Output of a DFT surrogate for possibly hypothetical materials (not first-principles results):

Compound; Theory; Remark; Result
crystalline CrZnC2 on amorphous HfO2 with 4.5 O/nm² between them; ML-r²SCAN; a learned potential made the glass; ideal work of separation with unrelaxed surfaces 3.0 J m-2
glassy S39Se61; ML-r2SCAN+D3; a learned potential made the glass; estimated electronic gap not counting tail states 1.9 eV